None of the values below was calculated or measured; each is a machine-learned estimate of what the named method would yield. Some random noise has been added.

At the ML-estimated HSE06 level, the total binding energy (energy released on assembling the neutral cluster from isolated neutral defects) for a dopant-vacancy complex of composition P4V in Ge is 5.8 eV.
Going by ML-estimated r2SCAN, the relaxed work of adhesion for Si3N4(0001) (β-silicon nitride structure) coated with Pt(001), with 3.3e14 atoms/cm² of F at the boundary (remark: not checked against measurements) should be about 0.4 J/m².
ML-estimated HSE06 predicts the defect binding energy (pair and separate parts all uncharged, positive means bound) for the Ti_i defect and the W_i defect side by side in Cu2O (Pn-3m) to be about 1.19 eV.
What does ML-estimated r2SCAN give for the relaxed separation work (lower of the values for leaving the impurity on the film or on the substrate) of W(110) on PtSi(111) (MnP structure) with H impurities at 1.1e15 cm⁻² between them (remark: not checked against measurements)? 1.6 J/m2.
